* amorphous SiO2/HfO2 with a dipole layer of Sn oxide: ML-DFT-r2SCAN (remark: a learned potential made the glass; this method failed a lab check; the HfO2 is largely crystalline) threshold voltage shift ΔVth -0.016 V
* Sc6Ba2MgO12 in P-3, no. 147: ML-r2SCAN+rVV10, averaged at 300 K average hole effective mass 3.2 m_0
* Mo3Si(110) (Pm-3n)/InS(100) (Pnnm) interface: ML-r2SCAN+rVV10 (remark: this method failed a lab check) separation work 2.74 J/m²
* Co2Al4YB4C in Cm, no. 8: ML-DFT-r2SCAN plasma frequency ωp 2.93 eV